ML-r2SCAN meta-GGA predicts that MoMg on top of a-ZrO2 (remark: a learned potential made the glass) has an ideal work of separation with unrelaxed surfaces of 2.09 J/m². ML-r2SCAN meta-GGA predicts that largely disordered Tl on top of a-Al2O3, interfacial oxygen 2 nm⁻² (remark: a learned potential made the glass) has an ideal work of separation with unrelaxed surfaces of 1.52 J/m². ML-r2SCAN meta-GGA predicts that crystalline Mo3Rh on top of a-SiO2 (remark: a learned potential made the glass) has an ideal work of separation with unrelaxed surfaces of 1.56 J/m². ML-r2SCAN meta-GGA predicts that Sb3Pt on amorphous ZrO2 (remark: a learned potential made the glass) has an ideal work of separation with unrelaxed surfaces of 0.25 J/m². ML-r2SCAN meta-GGA gives crystalline Mn3Ni on top of a-ZrO2 (remark: a learned potential made the glass) an ideal work of separation with unrelaxed surfaces of 2.65 J/m². ML-r2SCAN meta-GGA gives crystalline Zr3PtC4 on top of a-Al2O3 (remark: a learned potential made the glass) an ideal work of separation with unrelaxed surfaces of 1.68 J/m². ML-r2SCAN meta-GGA predicts that Au3Y on top of a-ZrO2 (remark: a learned potential made the glass) has an ideal work of separation with unrelaxed surfaces of 2.07 J/m². ML-r2SCAN meta-GGA predicts that ZrSi3 on top of a-ZrO2 (remark: a learned potential made the glass) has an ideal work of separation with unrelaxed surfaces of 1.78 J/m². ML-r2SCAN meta-GGA predicts that CaTc on amorphous SiO2 (remark: a learned potential made the glass) has an ideal work of separation with unrelaxed surfaces of 2.39 J/m². ML-r2SCAN meta-GGA gives Bi3Y on top of a-ZrO2 (remark: a learned potential made the glass) an ideal work of separation with unrelaxed surfaces of 1.43 J/m². ML-r2SCAN meta-GGA predicts that crystalline Pt3TiC4 on amorphous Al2O3 with 7 O/nm² between them (remark: a learned potential made the glass) has an ideal work of separation with unrelaxed surfaces of 2.02 J/m². ML-r2SCAN meta-GGA gives Zr3W on top of a-ZrO2, interfacial oxygen 4.5 nm⁻² (remark: a learned potential made the glass) an ideal work of separation with unrelaxed surfaces of 3.75 J/m². ML-r2SCAN meta-GGA predicts that MoN on top of a-HfO2 (remark: a learned potential made the glass) has an ideal work of separation with unrelaxed surfaces of 2.42 J/m². ML-r2SCAN meta-GGA gives NbMg on top of a-HfO2 (remark: a learned potential made the glass) an ideal work of separation with unrelaxed surfaces of 1.95 J/m². ML-r2SCAN meta-GGA gives crystalline Mo3ScN4 on top of a-HfO2 (remark: a learned potential made the glass) an ideal work of separation with unrelaxed surfaces of 2.17 J/m². ML-r2SCAN meta-GGA predicts that crystalline NbVC2 on top of a-Al2O3 (remark: a learned potential made the glass) has an ideal work of separation with unrelaxed surfaces of 1.02 J/m². ML-r2SCAN meta-GGA predicts that Nb3Al on top of a-ZrO2 (remark: a learned potential made the glass) has an ideal work of separation with unrelaxed surfaces of 2.69 J/m². ML-r2SCAN meta-GGA gives Pt3Ru on amorphous HfO2 (remark: a learned potential made the glass) an ideal work of separation with unrelaxed surfaces of 1.64 J/m². ML-r2SCAN meta-GGA gives Pt3Tl on amorphous HfO2 (remark: a learned potential made the glass) an ideal work of separation with unrelaxed surfaces of 0.85 J/m². ML-r2SCAN meta-GGA predicts that AlPd on amorphous SiO2 (remark: a learned potential made the glass) has an ideal work of separation with unrelaxed surfaces of 0.47 J/m². ML-r2SCAN meta-GGA predicts that Y3Ca on top of a-ZrO2 (remark: a learned potential made the glass) has an ideal work of separation with unrelaxed surfaces of 4.40 J/m². ML-r2SCAN meta-GGA gives crystalline WYC2 on top of a-ZrO2, interfacial oxygen 4.5 nm⁻² (remark: a learned potential made the glass) an ideal work of separation with unrelaxed surfaces of 3.64 J/m². ML-r2SCAN meta-GGA predicts that Y3Cd on top of a-HfO2 (remark: a learned potential made the glass) has an ideal work of separation with unrelaxed surfaces of 3.64 J/m². ML-r2SCAN meta-GGA gives HfTi on top of a-HfSiO4 (remark: a learned potential made the glass) an ideal work of separation with unrelaxed surfaces of 3.30 J/m².